Cs2SnSe3 in C2/m | ML-r2SCAN+rVV10 | G-modulus 5.2 GPa
Ba$_{24}$TaIn$_{7}$Au$_{8}$ in P4$_{2}$/mmc | ML-r2SCAN meta-GGA | predicted VBM–CBM gap 0.00 eV
Sr$_{2}$Pd$_{4}$Ga$_{3}$Ge in P-4m2 | ML-r2SCAN meta-GGA | plasma frequency ω$_{p}$ 4.53 eV
amorphous Si90Zr10 oxynitride with 39% N | ML-r2SCAN+rVV10 (remark: a learned potential made the glass) | mass density ρ$_{m}$ 2.92 g/cm³
CaLaO(O$_{2}$)F in Cm | ML-r2SCAN meta-GGA | ε$_{s}$ 12.8
In$_{0.43}$Zn$_{0.41}$Te$_{0.16}$O$_{1.375}$ glass | ML-r2SCAN meta-GGA (remark: a learned potential made the glass) | zero-frequency dielectric constant 15.5
NaGdCr$_{4}$S$_{8}$ in Pmn2$_{1}$ | ML-r2SCAN meta-GGA | G-modulus 39.8 GPa
TlHgAlSe3 in Cmce | ML-r2SCAN and r2SCAN+rVV10 | electronic contribution to the dielectric constant 7.58